Note: every value here is a machine-learned estimate of the named method's result; none was calculated or measured. Some random noise has been added.

Based on ML-predicted DFT (r2SCAN), the work of separation after relaxation for an overlayer of Pd (001) on rhombohedral oxyfluoride-structured YOF (0001) with 7.3 atoms of Mn per square nanometre at the buried interface (remark: not checked against measurements) is estimated at about 0.41 J m⁻².
Next is RuAl (110) on fluorite-structured CaF₂ (110) with F at 1/2 monolayer coverage trapped beneath the film (remark: not checked against measurements), where ML-predicted DFT (r2SCAN) puts the relaxed separation work (lower of the values for leaving the impurity on the film or on the substrate) at about 0.7 J m⁻².
For F at an interstitial site at the buried interface of VIr-covered Si (001) (remark: an idealized interface), the ML-predicted DFT (r2SCAN) segregation energy (minimum dopant energy over interface sites minus its energy within the semiconductor) is -1.36 eV.
Note on the v$_{\mathrm{Ga}}$–Te$_{\mathrm{Sb}}$ pair in zinc-blende GaSb: pairing energy for neutral defects (energy cost of separating the pair) with ML-predicted hybrid DFT (HSE06) is 1.1 eV.
For Bi on the Si sublattice sitting between the NbCrN film and the Si (001) surface (remark: an idealized interface), ML-predicted DFT (r2SCAN) gives the interfacial dopant segregation energy as -1.6 eV.
According to ML-predicted hybrid DFT (HSE06), the binding energy of the complex for neutral pair from neutral constituents (positive means attraction) for the antimony-selenium pair (SbF–SeF) in cubic CaF2 equals 2.2 eV.
Question: For a single B interstitial at the interface of Ti₃Ir on Si (110) (remark: an idealized interface), what is the interface segregation energy in ML-predicted DFT (r2SCAN)? Answer: about -4.0 eV.
For a system consisting of a single As2C2V defect in diamond cubic Si (#227), the ML-predicted hybrid DFT (HSE06) total binding energy (energy released on assembling the neutral cluster from isolated neutral defects) is about 4.7 eV.
This section concerns Pt (111) on B-type pentoxide-structured Nb₂O₅ (111) with a sheet density of 9.9e14 O atoms per cm² where the two meet (remark: this method failed a lab check: a work of adhesion's change between two substrates), whose work of separation (relaxed separated slabs minus the joined interface, per unit area, with the impurity on its preferred side) in ML-predicted r²SCAN+rVV10 is about 0.4 J m⁻².
For Au (001) deposited over F at a coverage of 0.45 ML on rock salt-structured VC (001) (remark: this method has passed no lab check, and failed one on pairs that react), the relaxed separation work (lower of the values for leaving the impurity on the film or on the substrate) expected from ML-predicted r²SCAN+rVV10 is 0.9 J m⁻².
Here the complex binding energy for neutral defects (positive = bound) for the (Nb_i + Mn_Ge) complex in α-Ge is given by ML-predicted hybrid DFT (HSE06) as 2.88 eV.
The short answer is that the ML-predicted hybrid DFT (HSE06) binding energy (positive if they attract) (between neutral defects) for a defect pair of an O monovacancy and an Au atom occupying a Ge lattice site in rutile GeO₂ (P4₂/mnm) is 4.06 eV.
ML-predicted hybrid DFT (HSE06) | Fe substituting for Zr neighboring a Mo interstitial defect (Fe_Zr–Moᵢ) in zirconium(IV) silicate (I4₁/amd, No. 141) | binding energy of the complex (neutral pair from neutral constituents, positive means attraction) | 9.0 eV
Evaluating the relaxed separation work for a film of Sn (100) on ZrO₂ (210) (polar orthorhombic hafnia type) with 7.8e14 H atoms per square centimetre at the interface (remark: not checked against measurements) with ML-predicted DFT (r2SCAN) gives 0.1 J m⁻².
The ML-predicted hybrid DFT (HSE06) number for the binding energy (positive if they attract) (between neutral defects) of a Mo interstitial adjacent to a C-site vacancy in zinc blende SiC is about 4.7 eV.
At the ML-predicted hybrid DFT (HSE06) level, the E$_{bind}$ for neutral defects (energy released on pairing) for a complex of the sulfur interstitial and the nickel interstitial in cubic CaF$_{2}$ is 4.86 eV.
Question: For interstitial scandium next to manganese incorporated on the silicon sublattice in zinc-blende SiGe (modeled as an ordered alloy), what is the association energy (positive if bound) for neutral defects in ML-predicted hybrid DFT (HSE06)? Answer: 2.1 eV.
For the C-Hf pair (C_As–Hf_Ga) in CuAu-type In₀.₅Ga₀.₅As (long-range-ordered alloy), the binding energy (positive if they attract) (between neutral defects) expected from ML-predicted hybrid DFT (HSE06) is about 1.5 eV.
